Task: estimate the ML-r²SCAN+rVV10 result for ThCl4(100) covered by FeSe2(101) (remark: this method failed a lab check).
Answer: work per unit area to separate the interface into two free surfaces 0.31 J m-2

Q: What does an ML model of the study of adsorption in HSE06+D4 (starting from r²SCAN's structures) give for the (123) surface of Y24InRh7C15N (Immm)?
A: The E_ads(Cl) from HSE06+D4 is -3.15 eV.

Task: estimate the ML-r²SCAN result for Zn4ZrTi3N8 (P3m1).
Answer: estimated electronic band gap 1.38 eV

Q: What does ML-r²SCAN give for a pair of Pd_Cu and Cu_Pd antisite defects in SrPdCuGa2 (I-4m2) (charge: 0)?
A: The energy cost of swapping two nearby atoms is 0.04 eV.

Q: What does ML-r²SCAN+rVV10 give for GaZnSiOx glass (Ga:Zn:Si = 74:14:12) (remark: a learned potential made the glass)?
A: The elastic modulus is 102 GPa.

Q: What does ML-r²SCAN give for Ba2SnBi4 (I4/mmm)?
A: The compression modulus is 36.4 GPa.

Q: What does ML-r²SCAN give for CuRhTe4 (P2/m)?
A: The G is 25.8 GPa.

Q: What does ML-HSE give for MgBeO2 (P3m1)?
A: The optical dielectric constant is 2.84.

Q: What does ML-HSE give for a (010)-oriented Pr2Cr2O9 surface (P-1) (from the bulk band edges) (remark: 4f levels left out)?
A: The ionization potential (IP) is 8.45 eV.

Q: What does ML-r²SCAN give for Ni2AgZn9 (P4/mmm)?
A: The estimated electronic band gap is 0.00 eV.

Q: What does ML-r²SCAN give for crystalline Pd on amorphous Al2O3 (remark: a learned potential made the glass; this method failed a lab check)?
A: The effective work function is 5.33 eV.

Q: What does ML-r²SCAN give for Hf-Mg-O-N glass (cation ratio Hf:Mg = 64:36, N/(N+O) = 0.38) (remark: a learned potential made the glass)?
A: The static relative permittivity εr is 19.6.

Task: estimate the ML-r²SCAN result for Tm3Ag2Ga9 (Immm).
Answer: compression modulus 88 GPa

Task: estimate the ML-r²SCAN result for Mo3V/HfO2, with 7 O/nm² at the interface (remark: a learned potential made the glass; this method failed a lab check).
Answer: effective work function 4.33 eV

Task: estimate the ML model of a dielectric-dependent hybrid+SOC result for the interface of K0.5Ag0.5Ta0.75Nb0.25O3 with KTaO3 on a (001) GdScO3 substrate (remark: this method failed a lab check).
Answer: Ev(K0.5Ag0.5Ta0.75Nb0.25O3) - Ev(KTaO3) 0.38 eV

Task: estimate the ML-r²SCAN result for Ta2Co deposited on CdSe(10-10).
Answer: specific interfacial energy 0.69 J m-2

Q: What does ML-r²SCAN give for ErAu2 on Ge(111)?
A: The specific interfacial energy is 0.51 J m-2.

Q: What does ML-r²SCAN give for Ba3Pd4Ge2 (C2/m)?
A: The G is 15.2 GPa.

Task: estimate the ML-r²SCAN with HSE06 band edges result for MoNi4 deposited on SiGe(110) (remark: this method failed a lab check).
Answer: Schottky barrier Φn 0.71 eV

Q: What does ML-r²SCAN give for the Y impurity in W at T = 600 K?
A: The ΔG_seg (bulk → GB) is -1.87 eV.

Q: What does ML-r²SCAN give for ErH2 deposited on Ge(111)?
A: The specific interfacial energy is 0.36 J m-2.

Task: estimate the ML-HSE06+SOC result for the interface of Hg0.5Mg0.5Te with In0.1875Al0.8125As0.5625Sb0.4375 on a (001) CdTe substrate (remark: this method failed a lab check).
Answer: Ev(Hg0.5Mg0.5Te) - Ev(In0.1875Al0.8125As0.5625Sb0.4375) -0.46 eV

Task: estimate the ML-r²SCAN result for the (100) surface of Sn3In (Pmmn).
Answer: surface formation energy 0.42 J m-2

Task: estimate the ML model of a learned potential result for TaYOx glass (Ta:Y = 56:44).
Answer: dens. 6.09 g/cm^3